At the ML-hybrid DFT (HSE06) level, Cs2SnGeBr6 (space group Fm-3m) shows an estimated band gap of 0.93 eV.
At the ML-DFT (r2SCAN) level, orthorhombic InY6N4 (space group #63) shows a plasma frequency of 2.54 eV.
At the ML model of the study of adsorption in HSE06 (starting from r2SCAN's structures) level, the (110) surface of tetragonal V2TeO6 (space group #136) shows an adsorption energy of OH by HSE06 of 0.04 eV.
According to ML-hybrid DFT (HSE06), orthorhombic Sr3GeSeO7 (space group #25) has an estimated band gap of 4.32 eV.
According to ML-DFT (r2SCAN), W5Si3 on Ga2AsP(110) has an interface energy of 1.54 J/m².
At the ML-DFT (r2SCAN) level, monoclinic SbAs2Pd9Pt12 (space group #15) shows a formation energy of -0.16 eV/atom.
At the ML-r2SCAN+rVV10 with HSE06 band edges level, As incorporated on the In sublattice in hexagonal HgIn4Hf4P4Se11 (space group #173) (remark: further charges may be stable) shows a transition level above valence band (+1/0) of 0.36 eV.
At the ML-DFT (r2SCAN) level, cubic GaAgY2 (space group #225) shows a plasma frequency of 3.14 eV.